Surrogate-model predictions

{"compound": "film of Li2PdO2(011) on CuGaO2(11-20)", "method": "ML-predicted r²SCAN+rVV10", "work of separation W_sep [J/m^2]": 1.54}